Calculated results with some random noise added

{"compound": "monoclinic HfO2", "system": "Sr on Hf's site next to Sr on Hf's site", "method": "approximate HSE06", "remark": "the host may rearrange around Sr_Hf–Sr_Hf(+1); a lower state of Sr_Hf–Sr_Hf(+1) may be missing; the host may rearrange around Sr_Hf–Sr_Hf(0)", "ε(+1/0) − E_V [eV]": 0.79}